Note: every value here is a machine-learned estimate of the named method's result; none was calculated or measured. Some random noise has been added.

If you need the E_b (neutral defects, > 0 is attractive) for the niobium–tantalum complex (Nb_i–Ta_i) in Si-I, ML-estimated HSE06 gives 1.05 eV.
This section concerns a vacancy of La next to interstitial Ag in hexagonal La2O3 (P-3m1), whose binding energy (positive if they attract) (between neutral defects) in ML-estimated HSE06 is about 6.0 eV.
The separation energy per unit area (after relaxation, impurity kept on the side that minimizes the energy) for the Y(0001)-on-YF3(010) interface carrying nitrogen at a dose of 1.2e15 cm^-2 (remark: this method failed a lab check: a work of adhesion's change between two substrates), according to ML-estimated r2SCAN+rVV10, is 1.4 J/m2.
Turning to In on Ge's site next to interstitial Pd in diamond-cubic Ge (Fd-3m), the ML-estimated HSE06 pair binding energy (neutral pair from neutral constituents, positive = bound) amounts to 1.2 eV.
